Estimated by a model fitted to DFT

Pm-3m SrTiO3(110) on Fm-3m PbTe(100) by surrogate r2SCAN+rVV10 => interface separation energy 0.6 J m⁻²
Fm-3m TbAs(100) on P63mc MoN(10-10) by surrogate r2SCAN+rVV10 => interface separation energy 2.1 J m⁻²
film of hexagonal NbSi$_2$ (0001) on trigonal SiO$_2$ (10-10) by surrogate r2SCAN+rVV10 (remark: this method failed a lab check: work of separation) => interface separation energy 2.5 J m⁻²
film of Cu3Au-type PaIr$_3$ (100) on tetragonal InGaSb$_2$ (001) [zincblende (100)] by surrogate r2SCAN+rVV10 (remark: this method failed a lab check: work of separation) => interface separation energy 3.2 J m⁻²
film of cubic LaZn (100) on trigonal SiTe$_2$ (01-11) by surrogate r2SCAN+rVV10 => interface separation energy 2.5 J m⁻²
film of rhombohedral RbLuO$_2$ (0001) on hexagonal WSe$_2$ (0001) by surrogate r2SCAN+rVV10 => interface separation energy 0.3 J m⁻²
film of bcc V (110) on B$_{27}$-TiB (101) by surrogate r2SCAN+rVV10 => interface separation energy 5.2 J m⁻²
film of α2-Ti$_3$Al (0001) on hexagonal Na$_3$As (10-10) by surrogate r2SCAN+rVV10 (remark: this method failed a lab check: work of separation) => interface separation energy 1.3 J m⁻²
Fm-3m SnF3(100) on P212121 BeO2H2(011) by surrogate r2SCAN+rVV10 => interface separation energy 0.5 J m⁻²
film of cubic HfC (100) on CsCl-type YbPd (110) by surrogate r2SCAN+rVV10 => interface separation energy 2 J m⁻²
Pm-3m MgAg(110) on P-1 Nb2Se9(001) by surrogate r2SCAN+rVV10 (remark: this method failed a lab check: work of separation) => interface separation energy 1.1 J m⁻²
Cmcm SrSn(010) on P63/mmc ZrNi3(10-10) by surrogate r2SCAN+rVV10 => interface separation energy 1.8 J m⁻²